Machine-learning estimates for real and hypothetical materials:

crystal & method & remark & electron barrier from the first layer into the second [eV] \\
\hline
MgS$_{0.125}$Se$_{0.8125}$Te$_{0.0625}$/Hg$_{0.125}$Zn$_{0.25}$Cd$_{0.3125}$Mg$_{0.3125}$Se heterostructure, (001) orientation, at the in-plane lattice constant of Zn$_{0.5}$Cd$_{0.5}$Se & ML-HSE06 with spin–orbit coupling & this method failed a lab check & -0.96 \\
CdS/In$_{0.625}$Ga$_{0.375}$As$_{0.5}$P$_{0.5}$ heterostructure, (110) orientation, at the in-plane lattice constant of InP & ML-HSE06 with spin–orbit coupling & this method failed a lab check & 0.04 \\
GaSb/MgS0.9375Se0.0625 on InAs(110) & ML-HSE06 with spin–orbit coupling & this method failed a lab check & 0.06 \\
InGaAs (In fraction 0.3125)/InAlP (In fraction 0.625) heterostructure, (001) orientation, at the in-plane lattice constant of In$_{0.625}$Ga$_{0.375}$P & ML-HSE06 with spin–orbit coupling & this method failed a lab check & 0.67 \\
Si0.71875Ge0.28125/Ge on InP(001) & ML-HSE06 with spin–orbit coupling & this method failed a lab check & 0.28 \\
AlPSb (Sb fraction 0.3125)/InGaP (In fraction 0.3125) heterostructure, (001) orientation, at the in-plane lattice constant of GaAs & ML-HSE06 with spin–orbit coupling & this method failed a lab check & 0.30 \\
HgMgS (Hg fraction 0.5)/Hg$_{0.1875}$Zn$_{0.1875}$Mg$_{0.625}$S$_{0.625}$Se$_{0.375}$ heterostructure, (001) orientation, at the in-plane lattice constant of GaAs & ML-HSE06 with spin–orbit coupling & this method failed a lab check & 0.62 \\
InAs/In$_{0.5625}$Al$_{0.4375}$As$_{0.125}$Sb$_{0.875}$ heterostructure, (001) orientation, at the in-plane lattice constant of GaSb & ML-HSE06 with spin–orbit coupling & this method failed a lab check & 1.12 \\
AlAsSb (Sb fraction 0.0625)/HgMgS (Hg fraction 0.1875) heterostructure, (001) orientation, at the in-plane lattice constant of GaAs & ML-HSE06 with spin–orbit coupling & this method failed a lab check & -0.40 \\
GaAsSb (Sb fraction 0.6875)/In$_{0.0625}$Al$_{0.875}$Ga$_{0.0625}$As heterostructure, (001) orientation, at the in-plane lattice constant of GaAs & ML-HSE06 with spin–orbit coupling & this method failed a lab check & -0.06 \\
In$_{0.375}$Al$_{0.3125}$Ga$_{0.3125}$P/GaAsP (P fraction 0.0625) heterostructure, (001) orientation, at the in-plane lattice constant of GaAs$_{0.8125}$P$_{0.1875}$ & ML-HSE06 with spin–orbit coupling & this method failed a lab check & -0.12 \\
ZnTe/AlGaSb (Al fraction 0.5) heterostructure, (001) orientation, at the in-plane lattice constant of GaSb & ML-HSE06 with spin–orbit coupling & this method failed a lab check & -0.19 \\
In0.4375Ga0.5625As0.125P0.875/In0.0625Al0.3125Ga0.625P on Al0.3125Ga0.6875P(001) & ML-HSE06 with spin–orbit coupling & this method failed a lab check & -0.02 \\
SiGe (Ge fraction 0.65625)/AlGaAs (Al fraction 0.1875) heterostructure, (110) orientation, at the in-plane lattice constant of Si & ML-HSE06 with spin–orbit coupling & this method failed a lab check & 0.20 \\
InAlP (In fraction 0.5)/Ge heterostructure, (001) orientation, at the in-plane lattice constant of Al$_{0.3125}$Ga$_{0.6875}$P & ML-HSE06 with spin–orbit coupling & this method failed a lab check & 0.14 \\
In0.125Al0.375Ga0.5N/Al0.1875Ga0.8125N on InN(0001) & ML-HSE06 with spin–orbit coupling & this method failed a lab check & 0.01 \\